ML estimates for possibly hypothetical materials.

Q: What does ML-r2SCAN meta-GGA give for Ti at infinite dilution in Cu in #225?
A: The E_sol relative to the pure solute element is 0.26 eV.

Task: estimate the ML-r2SCAN meta-GGA result for FrNdMg2H8 in #92 (remark: without LO-TO splitting).
Answer: maximum zone-center phonon frequency (no LO-TO splitting) 1411 cm^-1

Task: estimate the ML-r²SCAN+rVV10 result for Be16Sb2As2P4BrCl7 in #7.
Answer: isotropic average of the lattice thermal conductivity tensor at room temperature without isotopic disorder (phonon Boltzmann equation, r2SCAN meta-GGA) 5.9 W/mK

Q: What does ML-r²SCAN+rVV10 give for RaGeO2Te in #123?
A: The ΔEf is -1.77 eV/atom.

Task: estimate the ML-r²SCAN+rVV10 result for 1L GaTe/Mg(10-10).
Answer: energy per unit area to separate the interface into unrelaxed slabs 0.32 J m-2

Q: What does ML-HSE06 + spin-orbit coupling give for the MgS/In0.125Al0.875P0.9375Sb0.0625 heterojunction, (110) orientation, at the in-plane lattice constant of AlAs0.125P0.875 (remark: this method failed a lab check)?
A: The VBM of MgS relative to In0.125Al0.875P0.9375Sb0.0625 is -2.11 eV.

Q: What does ML-r²SCAN with HSE06 band edges give for a manganese-on-vanadium substitution in MgV2O6 in #12 (remark: further charges may be stable)?
A: The (0/-) CTL above the VBM is 2.79 eV.

Q: What does ML-r²SCAN+rVV10 give for Mg4Sn2Te3Br6 in P-3m1?
A: The incompressibility is 23.9 GPa.